# Learned estimates of DFT results for possibly hypothetical materials

We ran ML-r²SCAN on amorphous Mg42Co21Zr17B20 (remark: a learned potential made the glass) and found that its volumetric mass density is 4.05 g/cm³. When La3CaCuCl3 (space group R3m, no. 160) is calculated with ML-HSE06, the estimated VBM–CBM gap is 0.00 eV. We ran ML-r²SCAN on the (10-14) surface plane of HoAuS2 (space group R-3m, no. 166) and found that its specific surface energy is 0.50 J/m2. We ran ML-r²SCAN on Mn6Si5 (space group Ibam, no. 72) and found that its modulus of rigidity (G) is 98 GPa. We ran an ML model of the study of a defect (r²SCAN+rVV10, against HSE06's band edges) on an interstitial hydrogen atom in MgHg2Cd2Se5 (space group I-4m2, no. 119) (remark: further charges may be stable) and found that its E_form (mid-gap Fermi level, growth conditions favoring the defect) is 0.99 eV. We ran ML-r²SCAN+rVV10 on AuSn4(010) on an InI(010) substrate (remark: this method failed a lab check) and found that its interface separation energy is 0.40 J/m2. We ran ML-r²SCAN on Hf2PdGa (space group Amm2, no. 38) and found that its bulk modulus B0 is 144 GPa. We ran ML-r²SCAN on amorphous Se75Ta25 oxide (remark: a learned potential made the glass) and found that its estimated electronic band gap taking tail states into account is 3.07 eV. We ran ML-r²SCAN+rVV10 on glassy lanthanum silicon aluminum oxynitride (La0.35Si0.33Al0.32O0.682N0.655) (remark: a learned potential made the glass) and found that its formation energy per atom (E_form) is -2.38 eV per atom. When glassy Al0.43Y0.31Si0.26Ox is calculated with ML-r²SCAN+rVV10 (remark: a learned potential made the glass), the formation energy per atom (E_form) is -3.37 eV per atom. When CaY2HfZr2Cu2O12 (space group R-3, no. 148) is calculated with ML-r²SCAN, the bulk modulus B0 is 167 GPa. We ran ML-r²SCAN with hybrid band edges on 1L-WS2 covered by a-HfS1.22N0.52 (remark: a learned potential made the glass; this method failed a lab check) and found that its electron injection barrier is 0.93 eV. When NaLi3Al3GaF16 (space group P-1) (at 300 K) is calculated with ML-r²SCAN+U, the lattice contribution to thermal conductivity in the isotopically pure limit is 2.38 W/m·K. We ran ML-r²SCAN on the (041) surface of SeGe (space group Cmcm) and found that its WF is 4.80 eV. When DyTaO4 (space group P21/c, no. 14) is calculated with ML-r²SCAN, with HSE06's ε∞, the static k value is 42.6. When β-In0.25Ga1.75O3/β-AlIn0.25Ga0.75O3 on β-Al0.5Ga1.5O3(010) is calculated with an ML model of a dielectric-dependent hybrid + SOC (remark: this method failed a lab check), the conduction band lineup (β-AlIn0.25Ga0.75O3 measured from β-In0.25Ga1.75O3) is 0.88 eV. When YZnO2Cl (space group P4mm, no. 99) is calculated with ML-r²SCAN+rVV10, the E_f is -2.71 eV per atom. We ran ML-r²SCAN+rVV10 on glassy P0.6Te0.36Ga0.04 (remark: a learned potential made the glass) and found that its Young's modulus E is 25.2 GPa. We ran ML-r²SCAN on Co7NiGe16 (space group Fm-3m, no. 225) and found that its E_f is -0.05 eV per atom. We ran ML-r²SCAN+rVV10 on the CoAl(110)–tugarinovite-structured MoO2(100) interface (remark: this method failed a lab check) and found that its work of interfacial separation per unit area is 1.94 J/m2. When Cs2PdSe2 (space group Immm) is calculated with ML-r²SCAN and r²SCAN+rVV10, the static k value is 9.2. When copper at the magnesium position in MgS (space group Fm-3m, no. 225) is calculated with ML-HSE06 (remark: further charges may be stable), the trap level Et − Ev (0/-1) is 1.46 eV. We ran ML-r²SCAN with HSE06 band edges on Hf4CuSi4 on top of AlN(000-1) (remark: this method failed a lab check) and found that its electron injection barrier is 2.29 eV. When W3Sb2O12 (space group R32, no. 155) is calculated with ML-r²SCAN+U, the bulk modulus B0 is 24.4 GPa. We ran ML-r²SCAN+U and HSE06 on ScNbO4 (space group Pnc2, no. 30) and found that its ion-clamped dielectric constant is 4.63. We ran ML-r²SCAN+rVV10 on 1L-BiOCl in contact with Bi(0001) and found that its rigid work of separation is 0.26 J/m2. We ran ML-HSE06 on Fr6Nb3Se5Br11Cl2 (space group C2) and found that its estimated VBM–CBM gap is 2.23 eV. We ran ML-r²SCAN on Dy2Ta2O7Cl2 (space group R3, no. 146) and found that its effective mass of holes is 3.15 m_e. We ran ML-r²SCAN on TiBi9 (space group P4/mbm, no. 127) and found that its room-temperature resistivity is 103 uOhm cm. When Ba2BePb (space group F-43m, no. 216) is calculated with ML-r²SCAN, the free-carrier plasma frequency is 1.30 eV. We ran ML-r²SCAN on the (010) surface plane of FeCo6Al3 (space group P21/m, no. 11) and found that its WF is 4.82 eV. We ran ML-r²SCAN+rVV10 on TiN(100) on a CoAsS(010) substrate (remark: this method failed a lab check) and found that its interface separation energy is 1.23 J/m2.